Estimates for ideal, clean interfaces

compound & functional & remark & result \\
\hline
cubic AlP (110) covered by tetragonal BaTiO₃ (100) & estimated r2SCAN+rVV10 & - & interface separation energy 1.08 J/m² \\
Cu (111) on a CdF₂ (111) (fluorite structure) substrate & estimated r2SCAN+rVV10 & this method failed a lab check: a work of adhesion's change between two substrates & work of interfacial separation per unit area 0.76 J/m² \\
tetragonal CuBSe₂ (101) covered by scheelite-type CaZnF₄ (001) & estimated r2SCAN+rVV10 & - & interface separation energy 0.55 J/m² \\
I4/mmm WSi2(110) on Fd-3m LuIr2(100) & estimated r2SCAN+rVV10 & - & interface separation energy 3.91 J/m² \\
cubic HgF₂ (110) covered by tetragonal MnPd (110) & estimated r2SCAN+rVV10 & this method failed a lab check: work of separation & interface separation energy 2.55 J/m² \\
P63/m Ti3Se4(10-10) on R3m InSe(0001) & estimated r2SCAN+rVV10 & this method failed a lab check: work of separation & interface separation energy 0.62 J/m² \\
hexagonal SrAgP (101̄0) covered by cubic CaSe (100) & estimated r2SCAN+rVV10 & - & interface separation energy 0.7 J/m² \\
orthorhombic ZnSb (100) covered by pyrite CoS₂ (100) & estimated r2SCAN+rVV10 & this method failed a lab check: work of separation & interface separation energy 0.68 J/m² \\
rhombohedral Sr₃P₂O₈ (011̄2) covered by D03 LaMg₃ (110) & estimated r2SCAN+rVV10 & this method failed a lab check: work of separation & interface separation energy 1.1 J/m² \\
cubic GeTe (110) covered by NiAs-type RhTe (101̄0) & estimated r2SCAN+rVV10 & this method failed a lab check: work of separation & interface separation energy 0.85 J/m² \\
Fd-3m HfW2(110) on Pm-3m TiTc(110) & estimated r2SCAN+rVV10 & - & interface separation energy 5.28 J/m² \\
L12 ScRh₃ (100) covered by cubic NbO (100) & estimated r2SCAN+rVV10 & - & interface separation energy 5.1 J/m² \\